ML estimates for materials that may not exist

an ML model of a dielectric-dependent hybrid + SOC run on PbZr0.75Ti0.25O3/Sr0.5Pb0.5Zr0.75Ti0.25O3 heterojunction (substrate: Sr0.5Pb0.5Hf0.75Ti0.25O3(001)) (remark: this method failed a lab check) finished: hole barrier from the first layer into the second = 0.0 eV